Surrogate-model predictions (not first-principles results):

[ML-r²SCAN] monoclinic GaAlB2As4(31-1) slab (C2/m): energy of adsorption of CO (r²SCAN meta-GGA) = -0.95 eV
[an ML model of the study of adsorption in HSE06+D4 (starting from r²SCAN's structures)] Sb4Se3S3 (Pmc21), (010) surface: H* adsorption energy ΔE_ads (hybrid DFT, HSE06+D4) = 0.64 eV
[ML-BEEF-vdW, on RPBE's structures] orthorhombic Pd5Ag4P(010) slab (Cmmm): S adsorption energy (BEEF-vdW) = -0.77 eV
[an ML model of the study of adsorption in HSE06 (starting from r²SCAN's structures)] orthorhombic CoSn2O5(010) slab (Cmcm): adsorption energy E_ads of F at the HSE06 level = 0.49 eV